Y$_{2}$O$_{2}$S (space group I4/mmm)
functional: ML-r2SCAN
highest polar longitudinal frequency: 625 cm-1

K3Ca3GaP4 (space group P63mc)
functional: ML-r²SCAN shifted to the HSE06 gap
refractive index at 589 nm (along c): 2.82